Estimated by a model fitted to DFT

According to surrogate r²SCAN+rVV10, hexagonal LaGa2(0001)/palmierite-type Ba3V2O8(0001) (remark: this method failed a lab check: work of separation) has a work of separation of 0.64 J m⁻².

At the surrogate r²SCAN+rVV10 level, full-Heusler Co2MnGe(110)/monoclinic La2Si2O7(011) (remark: this method failed a lab check: work of separation) shows a work of separation of 0.95 J m⁻².

At the surrogate r²SCAN+rVV10 level, orthorhombic AuSn4(110)/hexagonal Hf(10-10) shows a work of separation of 2.88 J m⁻².

According to surrogate r²SCAN+rVV10, rhombohedral NiCl2(0001)/tetragonal CuInSe2(101) has a work of separation of 0.21 J m⁻².

According to surrogate r²SCAN+rVV10, tetragonal WSi2(101)/trigonal TiTe2(0001) has a work of separation of 0.6 J m⁻².

According to surrogate r²SCAN+rVV10, tetragonal MoB(001)/trigonal SrMg2As2(0001) (remark: this method failed a lab check: work of separation) has a work of separation of 1.37 J m⁻².

According to surrogate r²SCAN+rVV10, Cu(001)/Y2SiO5(001) (remark: this method failed a lab check: a work of adhesion's change between two substrates) has a work of separation of 1.03 J m⁻².

At the surrogate r²SCAN+rVV10 level, P63/mmc Os(10-11) on Pm-3m Sr3SnO(110) shows a work of separation of 1.81 J m⁻².